{"compound": "monoclinic AgAl₅Te₈", "space_group": "C2, no. 5", "method": "ML-r2SCAN+rVV10 shifted to the HSE06 gap", "estimated absorption onset energy minus bandgap [eV]": 0.538}
{"compound": "tetragonal MgNiS₂", "space_group": "P-4m2, no. 115", "method": "ML-r2SCAN shifted to the HSE06 gap", "estimated absorption onset energy minus bandgap [eV]": 0.247}
{"compound": "tetragonal Tl₄ZnTe₃Pb₂O₁₄", "space_group": "I4₁/amd, no. 141", "method": "ML-r2SCAN shifted to the HSE06 gap + spin-orbit coupling", "estimated absorption onset energy minus bandgap [eV]": 0.294}
{"compound": "monoclinic K₂MgUSe₄", "space_group": "P2/m, no. 10", "method": "ML-r2SCAN+rVV10 shifted to the HSE06 gap", "estimated absorption onset energy minus bandgap [eV]": 0.346}
{"compound": "Tl4ClBr3", "space_group": "Cmmm", "method": "ML-r2SCAN+rVV10 shifted to the HSE06 gap", "estimated absorption onset energy minus bandgap [eV]": 0.110}
{"compound": "orthorhombic CaMnSiO₄", "space_group": "Cmcm, no. 63", "method": "ML-r2SCAN+U shifted to the HSE06 gap", "estimated absorption onset energy minus bandgap [eV]": 1.083}
{"compound": "rhombohedral AgBiP₂Se₆", "space_group": "R-3, no. 148", "method": "ML-r2SCAN+rVV10 shifted to the HSE06 gap", "estimated absorption onset energy minus bandgap [eV]": 0.218}
{"compound": "triclinic C₁₁H₁₀P₂O₅", "space_group": "P-1, no. 2", "method": "ML-r2SCAN+rVV10 shifted to the HSE06 gap", "estimated absorption onset energy minus bandgap [eV]": 0.055}
{"compound": "monoclinic Rb₂KTlI₄", "space_group": "P2/m, no. 10", "method": "ML-r2SCAN+rVV10 shifted to the HSE06 gap", "estimated absorption onset energy minus bandgap [eV]": 0.110}
{"compound": "NaNiP3O9", "space_group": "R3", "method": "ML-r2SCAN+U shifted to the HSE06 gap", "estimated absorption onset energy minus bandgap [eV]": 0.065}
{"compound": "monoclinic LiTl₆Cu₂O₆", "space_group": "P2₁, no. 4", "method": "ML-r2SCAN shifted to the HSE06 gap", "estimated absorption onset energy minus bandgap [eV]": 0.204}
{"compound": "cubic Cs₂KSbBr₆", "space_group": "Fm-3m, no. 225", "method": "ML-r2SCAN+rVV10 shifted to the HSE06 gap", "estimated absorption onset energy minus bandgap [eV]": 0.129}
{"compound": "monoclinic Ba₂CuMoO₆", "space_group": "P2₁, no. 4", "method": "ML-r2SCAN shifted to the HSE06 gap", "estimated absorption onset energy minus bandgap [eV]": 0.128}
{"compound": "trigonal NaCsCeF₆", "space_group": "P-31c, no. 163", "method": "ML-r2SCAN shifted to the HSE06 gap", "estimated absorption onset energy minus bandgap [eV]": 0.137}
{"compound": "triclinic Se₅H₆N₂NiO₆", "space_group": "P-1, no. 2", "method": "ML-r2SCAN+U+rVV10 shifted to the HSE06 gap", "estimated absorption onset energy minus bandgap [eV]": 0.136}
{"compound": "Ba16HfZr7Sn8O48", "space_group": "P-42m", "method": "ML-r2SCAN shifted to the HSE06 gap", "estimated absorption onset energy minus bandgap [eV]": 0.334}
{"compound": "monoclinic HgMoF₆", "space_group": "P2₁/m, no. 11", "method": "ML-r2SCAN+U shifted to the HSE06 gap", "estimated absorption onset energy minus bandgap [eV]": 0.706}
{"compound": "triclinic MnWF₆", "space_group": "P-1, no. 2", "method": "ML-r2SCAN+U shifted to the HSE06 gap", "estimated absorption onset energy minus bandgap [eV]": 0.411}
{"compound": "triclinic FeMoWSe₄", "space_group": "P1, no. 1", "method": "ML-r2SCAN shifted to the HSE06 gap", "estimated absorption onset energy minus bandgap [eV]": 0.109}
{"compound": "monoclinic Cs₂Y₂PaSe₆", "space_group": "C2/m, no. 12", "method": "ML-r2SCAN+rVV10 shifted to the HSE06 gap", "estimated absorption onset energy minus bandgap [eV]": 0.051}
{"compound": "tetragonal CsNaAgPS₄", "space_group": "I-4, no. 82", "method": "ML-r2SCAN shifted to the HSE06 gap", "estimated absorption onset energy minus bandgap [eV]": 0.505}
{"compound": "K4Sc2Ga2SBr15Cl", "space_group": "R-3", "method": "ML-r2SCAN+rVV10 shifted to the HSE06 gap", "estimated absorption onset energy minus bandgap [eV]": 0.074}
{"compound": "rhombohedral PmAl(BO₃)₂", "space_group": "R-3, no. 148", "method": "ML-r2SCAN shifted to the HSE06 gap", "remark": "4f levels left out", "estimated absorption onset energy minus bandgap [eV]": 0.179}
{"compound": "SrRhH5", "space_group": "Pbcm", "method": "ML-r2SCAN shifted to the HSE06 gap", "estimated absorption onset energy minus bandgap [eV]": 0.369}